Estimates from a network trained on simulations (not simulated directly).

Co2HfO5 [Pnma], point defect Hf_{Co} by ML-r2SCAN with HSE06 band edges (remark: further charges may be stable) → transition level above valence band (0/-1) 2.88 eV
Cu2CdSiSeS3 [Cm], point defect Li_{Cd} by ML-DD-RSH-CAM (remark: further charges may be stable) → transition level above valence band (0/-1) 0.32 eV
TiSn7O16 [Immm], point defect Au_{Sn} by ML-HSE06 (remark: further charges may be stable) → transition level above valence band (0/-1) 1.76 eV
ordered Sc0.75Al0.25N [Pm], point defect O_{N} by ML-HSE06 (remark: further charges may be stable) → transition level above valence band (0/-1) 2.76 eV
BeGeN2 [R3m], point defect V_{N} by ML-HSE06 (remark: further charges may be stable) → transition level above valence band (0/-1) 3.16 eV
RaSr3F8 [Pm-3m], point defect Li_{Sr} by ML-r2SCAN with HSE06 band edges (remark: further charges may be stable) → transition level above valence band (0/-1) 2.46 eV
BaLiTiTe2Se [Cmcm], point defect N_{Se} by ML-HSE06 (remark: further charges may be stable) → transition level above valence band (0/-1) 0.43 eV
NASICON-type KSn2(PO4)3, point defect V_{O} by ML-r2SCAN with HSE06 band edges (remark: further charges may be stable) → transition level above valence band (0/-1) 5.16 eV
LiSrF6 [R-3], interstitial F by ML-HSE06 (remark: further charges may be stable) → transition level above valence band (0/-1) 2.29 eV
ZrGeF6 [P2/c], point defect Ge_{i} by ML-DD-RSH-CAM (remark: further charges may be stable) → transition level above valence band (0/-1) 5.31 eV
Rb2AsTe2 [C2/m], point defect Sr_{Rb} by ML-r2SCAN+rVV10 with HSE06 band edges (remark: further charges may be stable) → transition level above valence band (0/-1) 1.30 eV
SrLaAgSe2O [Cmcm], point defect Sm_{La} by ML-r2SCAN+rVV10 with HSE06 band edges (remark: further charges may be stable; 4f levels left out) → transition level above valence band (0/-1) 2.54 eV
TiSn2O4 [P42/mbc], point defect Li_{Sn} by ML-DD-RSH-CAM (remark: further charges may be stable) → transition level above valence band (0/-1) 0.34 eV
Ba8Sb3AsSe2 [Pnma], Ba vacancy by ML-r2SCAN+rVV10 with HSE06 band edges (remark: further charges may be stable) → transition level above valence band (0/-1) 0.18 eV
BaAl2TeO6 [C2/c], point defect N_{O} by ML-r2SCAN with HSE06 band edges (remark: further charges may be stable) → transition level above valence band (0/-1) 1.91 eV
BaIn2Se4 [Fddd], point defect Mg_{In} by ML-r2SCAN+rVV10 with HSE06 band edges (remark: further charges may be stable) → transition level above valence band (0/-1) 0.53 eV